Properties predicted by machine learning for known or invented materials.

[ML-HSE] YInWO6 [No. 102]: estimated E_g = 3.8 eV
[ML-HSE] Tl2Sn(PO4)2 [No. 147]: estimated E_g = 5.0 eV
[ML-HSE] KVHSe2O7 [P21/m]: estimated E_g = 3.6 eV
[ML-HSE] Cs2HgCdCl6 [Fm-3m]: estimated E_g = 1.8 eV
[ML-HSE] Cs2NaNbSe4 [No. 121]: estimated E_g = 2.7 eV
[ML-HSE] Y2CoTe4 [No. 62]: estimated E_g = 1.4 eV
[ML-HSE] Li11ZrAs5 [No. 8]: estimated E_g = 1.2 eV
[ML-DD-RSH-CAM with spin-orbit coupling] ordered Mg0.5Zn0.5Zr0.5Ti0.5N2 [No. 156]: estimated E_g = 2.0 eV
[ML-HSE] PbGaF5 [P212121]: estimated E_g = 6.5 eV
[ML-HSE] Sm6IrO12 [No. 148] (remark: 4f levels left out): estimated E_g = 2.2 eV
[ML-HSE] Ge2W2Pa3N4Te6S2 [No. 143]: estimated E_g = 0.2 eV
[ML-HSE06 with spin-orbit coupling] Ag2ZnSiSe2S2 [No. 31]: estimated E_g = 2.0 eV
[ML-HSE] Ba2InNpO6 [Fm-3m]: estimated E_g = 3.1 eV
[ML-HSE] MnSn3Te4 [No. 160]: estimated E_g = 0.5 eV
[ML-HSE] Hf6Nb5RhS24 [No. 107]: estimated E_g = 0.3 eV
[ML-G0W0 with spin-orbit coupling] Rb3TeSe [P-6]: estimated E_g = 2.5 eV
[ML-HSE] Ca4GdTa7TiO25 [No. 4]: estimated E_g = 4.8 eV
[ML-DD-r2SCANH with spin-orbit coupling] ordered ZnTe0.75S0.25 [No. 31]: estimated E_g = 2.4 eV
[ML-HSE] Co2In2O7 [No. 227]: estimated E_g = 2.0 eV
[ML-DD-r2SCANH with spin-orbit coupling] SrGa12O19 [P63/mmc]: estimated E_g = 5.4 eV
[ML-DD-RSH-CAM with spin-orbit coupling] Sr4ZnO5 [No. 4]: estimated E_g = 5.5 eV
[ML-G0W0 with spin-orbit coupling] CsTlHfSe3 [No. 11]: estimated E_g = 1.9 eV
[ML-HSE] Na2MnCr2O6 [No. 150]: estimated E_g = 3.6 eV
[ML-GW (G0W0@HSE06)] Co2Cu6Si3O13 [No. 19]: estimated E_g = 2.4 eV